These calculated values have been blurred a little, so none is exact.

For silicon(110) covered by Zr3Ir (remark: this method failed its lab check), the approximate r2SCAN with HSE06 band edges ΦBp is 0.49 eV.
Q: What is the approximate r2SCAN with HSE06 band edges ΦBp for SiGe(110) covered by TaPd3 (remark: this method failed its lab check)? A: about 0.4 eV.
For the ΦBp of Pm-3m Sc3InN(110) on I-42d CuGaSe2(110) (remark: this method failed a lab check: a barrier's change between two metals on one substrate), approximate r2SCAN+rVV10 with HSE06 band edges yields 1.3 eV.
The ΦBp for Mg3Al deposited on a-HfO2 (remark: a learned potential made the glass; doubtful), according to approximate r2SCAN with HSE06 band edges, is 4.5 eV.
Applied to P63/mmc Ho(0001) on C2/m HgCdO2(100) (remark: this method failed a lab check: a barrier's change between two metals on one substrate; 4f levels left out), approximate r2SCAN+rVV10 with HSE06 band edges gives the ΦBp as about 1.59 eV.
